Machine-learning estimates, not calculations

{"formula": "rhombohedral Bi(01-12) on L12 TmIn3(110)", "xc": "ML-estimated r2SCAN+rVV10", "work of separation per unit area [J m-2]": 1.2}
{"formula": "CrB-type TaB(010) on cubic LaH2(110)", "xc": "ML-estimated r2SCAN+rVV10", "work of separation per unit area [J m-2]": 2}